Estimates, from a fitted model

# ML-estimated fundamental gap [electron volts]; ML-estimated formation enthalpy [eV/atom]; ML-estimated thermal conductivity [W/(cm K)]
Cs2SnTeBr8 = 2.21, -1.14, 0.00330
KAsS₂ = 2.23, -0.73, 0.0151
K₂SrGeS₄ = 3.76, -1.46, 0.0132
BaNb₂V₂O₁₁ = 2.09, -2.80, 0.0217
Li2MnSn3Se8 = 1.14, -0.70, 0.0089
Ga₂Se₀.₇₂Te₂.₂₈ = 1.24, -0.60, 0.0179
Ga₁.₉₈In₀.₀₂S₃ = 3.01, -1.05, 0.0246
C₀.₈₅N₀.₁₅ = 2.74, 0.16, 0.69
NaGaGe3O8 = 4.89, -2.05, 0.0290
Ag₀.₀₆Na₀.₉₄CaAsO₄ = 4.65, -2.34, 0.0253
Fe₀.₁₇ZrSe₁.₈S₀.₂ = 0.41, -1.44, 0.0163
Ti0.9Ta0.1O2 = 3.30, -3.26, 0.0394
S₁₂Sc₆Te (R3̄, #148) = 1.69, -1.72, 0.0210
EuFeMo2S0.9O8.1 = 1.82, -2.16, 0.0205
LaCa0.03Mn0.97AsO = 1.04, -2.12, 0.0471
Mg₀.₉₂Sr₀.₀₈TiO₃ = 3.75, -3.26, 0.0412
S₁.₉₂Se₀.₀₈Zr = 1.74, -1.75, 0.061
SbZn₂BiO₆ (P1̄, #2) = 2.75, -1.60, 0.0197
KTaSe₂O₇ = 4.52, -1.83, 0.0166
CAs₃N₂Cl₁₃ = 3.95, -0.43, 0.0087
MgGeP2 (I-42d) = 2.08, -0.41, 0.213
V₂Ge₂O₉ = 2.70, -2.12, 0.054
BaMn₁.₈₅Mg₀.₁₅As₂ = 0.81, -0.84, 0.0198
Tl₂BaGeS₄ = 2.55, -0.98, 0.0061
Dy₃Bi₂Te₇ (C2/m, #12) = 0.24, -0.99, 0.0081
P₀.₈Sb₀.₂ = 0.45, -0.04, 0.062
CsSn₀.₆W₁.₄O₆ = 3.61, -2.23, 0.0163
Lu₀.₁₃Yb₀.₈₇VO₄ = 3.75, -3.15, 0.0404
Rb₂TeBr₄.₉₁F₁.₀₉ = 2.18, -1.38, 0.00377
Cs4CdI6 = 4.22, -1.54, 0.00368
K2Re3Se6 = 0.75, -0.66, 0.0173
K₂Hg₃Se₄ = 1.86, -0.67, 0.00427